Estimates for ideal, clean interfaces

Q: What does surrogate r²SCAN+rVV10 give for Pd₂Si(112̄1) deposited on GeSe(100) (remark: this method failed a lab check: work of separation)?
A: The ideal work of separation is 0.9 J/m².

Q: What does surrogate r²SCAN+rVV10 give for CoPt(100) deposited on YH₂(110)?
A: The ideal work of separation is 3.8 J/m².

Q: What does surrogate r²SCAN+rVV10 give for CuZn(110)/Sn-ended CaSnO₃(010) (remark: this method failed a lab check: a work of adhesion's change between two substrates)?
A: The ideal work of separation is 1.5 J/m².

Task: estimate the surrogate r²SCAN+rVV10 result for Cmcm NbB(111) on Cmc21 Si2N2O(010) (remark: this method failed a lab check: work of separation).
Answer: ideal work of separation 2.7 J/m²